Neural-network predictions for real and hypothetical materials.

We ran ML-r2SCAN+rVV10 on C17H15PuO2S (space group P-1) and found that its conduction-band effective mass is 20.1 m₀.
When ZnGa2Se2S2 (space group Pmmm) is calculated with ML-r2SCAN, the conduction-band effective mass is 0.213 m₀.
We ran ML-r2SCAN+U on Na2Ni3F8 (space group No. 12) and found that its conduction-band effective mass is 11.3 m₀.
We ran ML-r2SCAN on KBi(SO4)2 (space group No. 2) and found that its conduction-band effective mass is 2.11 m₀.
We ran ML-r2SCAN+rVV10 on Sn13H12S2O3 (space group No. 1) and found that its conduction-band effective mass is 0.66 m₀.
We ran ML-r2SCAN on Rb2C(PO4)2 (space group P212121) and found that its conduction-band effective mass is 0.62 m₀.
We ran ML-r2SCAN+rVV10, without spin-orbit coupling, over all directions on Ba3Ga2Te6 (space group C2/c) and found that its conduction-band effective mass is 0.73 m₀.
We ran ML-r2SCAN+rVV10 on Si13H18N2O3Sn (space group No. 2) and found that its conduction-band effective mass is 2.25 m₀.
We ran ML-r2SCAN+U on Sn2MoO6 (space group No. 187) and found that its conduction-band effective mass is 1.10 m₀.
We ran ML-r2SCAN+rVV10 on PdB10N2H10Cl2 (space group No. 2) and found that its conduction-band effective mass is 7.6 m₀.
We ran ML-r2SCAN+rVV10 on Mg5Zr3Sc10Te26 (space group No. 2) and found that its conduction-band effective mass is 0.81 m₀.
We ran ML-r2SCAN+U on Sc2V3Fe4O12 (space group No. 12) and found that its conduction-band effective mass is 7.6 m₀.